Compound, Symmetry, Method, Optical permittivity ε_opt
H2Zn, I2_13, ML-r2SCAN, 4.05
Hf2O10Pb2Sn, P4_2/mnm, ML-HSE06, 4.54
Cd8Mg7S14Te2Zn, Pmn2_1, ML-r2SCAN and r2SCAN+rVV10, 4.88
CsF5Pd2, Imma, ML-r2SCAN, 3.30